Estimates, from a fitted model

ML-estimated stiffness coefficient C33 [GPa]
HfAs2 = 240
PdSiF6 = 90
NdBaO2 = 170
ReBr2C2O2 = 18
KNiBr3 = 42
KDyO2 = 150
Ta1.0165Bi0.0535O2 = 340
HoNi2CO2 = 280
HgH2C3O5 = 38
Re3Al = 480
CaSi2Ru2 = 170
LiZnCl3 = 35
LuNi2B2N = 330
Re2O3 = 390
LaCaO3 = 180
Tb3AlPt2 = 140
O12TeY6 (R-3, rhombohedral) = 270
Y2AlN3 = 270
Cs3SnCl5 = 24
La4Ni6Mo9O36 = 140
Ho0.9La0.1 = 74
Sr2Mg6BC2N9 = 140
Ba0.64K0.36O2 = 90